Formula & Symmetry & System & Method & Remark & Result \\
\hline
ML GaTe/Zr (0001) interface & - & - & ML-r2SCAN+rVV10 & - & unrelaxed work of separation 2.22 J/m² \\
Al6As4O15 & C2221 & (011) surface & an ML model of the study of adsorption in HSE06 (starting from r2SCAN's structures) & - & adsorption energy of CO by HSE06 -0.52 eV \\
Ni$_{4}$Al$_{3}$Si & P2$_{1}$ & (001) slab & ML-r²SCAN & - & work function 4.63 eV \\
Al$_{3}$Ga$_{2}$Cu$_{4}$Se$_{3}$ & Cc & - & ML-HSE06 & - & predicted band gap 0.00 eV \\
Ca$_{3}$BeZn$_{4}$O$_{8}$ & P$\bar{4}$2$_{1}$c & - & ML-r²SCAN & - & shear modulus 43.0 GPa \\
Sc$_{3}$HfAs$_{4}$ & Cmmm & - & ML-r²SCAN & - & shear modulus 69 GPa \\
C12H16La2VO6 & P-1 & - & ML-r2SCAN+rVV10 & - & hole mass 25.0 m_e \\
Sc (0001)/LaScO$_{3}$ (001) & - & - & ML-r2SCAN+rVV10 & this method failed a lab check & work of separation 2.13 J/m² \\
monolayer arsenene on Pt(111) & - & - & ML-r2SCAN+rVV10 & - & unrelaxed work of separation 1.91 J/m² \\
AlPaTiO6 & P-31c & - & ML-HSE06 & - & predicted band gap 4.36 eV \\
RbClO$_{3}$ & R3m & - & ML-r²SCAN & - & hole mass 3.2 m_e \\
IrSn2 & Fm-3m & Ir and Sn on each other's sites, charge: 0 & ML-r²SCAN & - & energy to exchange two nearby atoms 2.79 eV \\
HfTi$_{8}$ & I4/mmm & - & ML-r²SCAN & - & predicted band gap 0.00 eV \\
CsSrRu$_{4}$As$_{4}$ & P2$_{1}$/m & (100) slab & an ML model of the study of adsorption in HSE06+D4 (starting from r2SCAN+rVV10's structures) & - & adsorption energy of S by HSE06+D4 -1.34 eV \\
AuInI$_{4}$ & I$\bar{4}$ & - & ML-r2SCAN+rVV10 & - & hole mass 1.20 m_e \\
Zn$_{4}$N$_{2}$ClF & P2$_{1}$ & - & ML-r²SCAN & - & hole mass 2.17 m_e \\